Surrogate-model predictions

With ML-estimated HSE06, we obtain for Be_i–Cu_Hf in HfO2 (space group No. 29) a binding energy of the complex for (Cu_Hf-Be_i)^{0} from Cu_Hf^{2-} + Be_i^{2+} (isolated defects minus complex) of 1.89 eV. With ML-estimated HSE06, we obtain for Se_C–As_Si in 4H-SiC (space group No. 186) a binding energy of the complex for E_F at the VBM (isolated defects minus complex) of -1.4 eV.